# Output of a DFT surrogate for real and hypothetical materials (not simulated directly)

| Formula | Space group | Functional | ρ(300 K) [μΩ cm] |
|---|---|---|---|
| Hf3ZrN4 | Pm-3m | ML-PBEsol | 11.8 |
| orthorhombic Ni3Ge | Pmmn | ML-PBEsol + spin-orbit coupling | 12.0 |
| tetragonal Nb6V9Co2Ge17 | P-4 | ML-r2SCAN | 121 |
| Mg4NiGa12 | Im-3m | ML-r2SCAN | 16.8 |
| CuNiSi4 | P4/mmm | ML-r2SCAN | 8.1 |
| monoclinic Y3Ga4Si2 | C2/m | ML-PBEsol | 30.0 |
| Pd2Mg | Pnma | ML-r2SCAN | 5.0 |
| hexagonal YbZn6Si4 | P-62m | ML-r2SCAN | 41.5 |
| tetragonal Ta5Sb4 | I4/m | ML-PBEsol + spin-orbit coupling | 48 |
| tetragonal DyY2Si2 | I4/mmm | ML-r2SCAN | 61 |
| monoclinic CsNiPaS3 | P21/m | ML-PBEsol + spin-orbit coupling | 134 |
| triclinic YbCu3Sb6Pd24 | P-1 | ML-r2SCAN | 28.4 |
| cubic Zr6Pd7Ga16 | Fm-3m | ML-r2SCAN | 67 |
| In4Al3 | I4122 | ML-r2SCAN | 13.3 |
| trigonal Fe6Co2Al | P-3m1 | ML-PBEsol | 8.9 |
| hexagonal DyCuCd | P-62m | ML-PBEsol | 30.7 |
| orthorhombic SrPdGa | Pnma | ML-r2SCAN | 35.2 |
| Cd3InN | Pm-3m | ML-r2SCAN | 23.4 |
| cubic MgV3C4 | Pm-3m | ML-PBEsol | 40.1 |
| CoNi4Zn2Si8 | I-4m2 | ML-r2SCAN | 10.6 |
| hexagonal Nb5P6 | P63/mcm | ML-PBEsol | 102 |
| orthorhombic ScPtAl | Pnma | ML-r2SCAN | 31.2 |
| tetragonal Sr3Os2Ge3 | P-42m | ML-r2SCAN | 103 |
| La2NiGe6 | Amm2 | ML-r2SCAN | 56 |
| Nb3C4 | Immm | ML-PBEsol + spin-orbit coupling | 24.6 |
| La3Al4B2Ir2Ru4C3 | P1 | ML-r2SCAN | 62 |
| Ra4SnBi | P4/mmm | ML-r2SCAN | 76 |
| rhombohedral La2Ni2Te | R-3m | ML-PBEsol + spin-orbit coupling | 89 |
| tetragonal Y8Co2Cu4Sn7Pt | P4mm | ML-PBEsol + spin-orbit coupling | 54 |
| Nb3Te2 | I4/mmm | ML-PBEsol + spin-orbit coupling | 30.9 |
| orthorhombic KPt3O6 | Cmmm | ML-PBEsol | 22.1 |
| tetragonal ThTa4TiN6 | P4mm | ML-r2SCAN | 34.4 |